Estimates for ideal, clean interfaces

{"compound": "Bi(0001) in contact with MoSi-terminated Mo₃Si(001)", "method": "estimated r2SCAN+rVV10", "remark": "this method has passed no lab check, and failed one on pairs that react", "W_sep [J m⁻²]": 1.5}
{"compound": "Nb₃Sn(111)/Sb(0001) interface", "method": "estimated r2SCAN+rVV10", "W_sep [J m⁻²]": 2.2}
{"compound": "Ba₅Sb₄(100)/CdTe(100) interface", "method": "estimated r2SCAN+rVV10", "W_sep [J m⁻²]": 1.36}
{"compound": "KH(110)/monoclinic Al₂O₃(100) interface", "method": "estimated r2SCAN+rVV10", "W_sep [J m⁻²]": 0.85}
{"compound": "Cr(100)/K(110) interface", "method": "estimated r2SCAN+rVV10", "W_sep [J m⁻²]": 0.71}
{"compound": "BeSiN₂(100)/Li₂PdO₂(001) interface", "method": "estimated r2SCAN+rVV10", "W_sep [J m⁻²]": 1.57}
{"compound": "I41md NbP(101) on P-4m2 AlInAs2(100) [zincblende (110)]", "method": "estimated r2SCAN+rVV10", "remark": "this method failed a lab check: work of separation", "W_sep [J m⁻²]": 2.05}
{"compound": "PbBr₂(100)/PbTe(110) interface", "method": "estimated r2SCAN+rVV10", "W_sep [J m⁻²]": 0.28}
{"compound": "PtGe₂(110)/Fe₃C(110) interface", "method": "estimated r2SCAN+rVV10", "W_sep [J m⁻²]": 2.76}
{"compound": "R-3m Pt3Te4(0001) on P-31m InSiTe3(0001)", "method": "estimated r2SCAN+rVV10", "remark": "this method failed a lab check: work of separation", "W_sep [J m⁻²]": 0.45}
{"compound": "Pd(111)/NdCd(110) interface", "method": "estimated r2SCAN+rVV10", "W_sep [J m⁻²]": 3.75}
{"compound": "W₂C(101)/Pm(0001) interface", "method": "estimated r2SCAN+rVV10", "W_sep [J m⁻²]": 3.69}